Predictions of a model fitted to DFT for known or invented materials (not calculations).

We ran ML-r²SCAN with HSE06 band edges on V_{Zr} in GeO16Zr7 (space group Immm, #71) (remark: further charges may be stable) and found that its transition level above valence band (+1/0) is 1.10 eV.
We ran ML-DD-RSH-CAM on Al on N's site in Ga3Al2N5 (space group P1) (remark: further charges may be stable) and found that its transition level above valence band (+1/0) is 3.20 eV.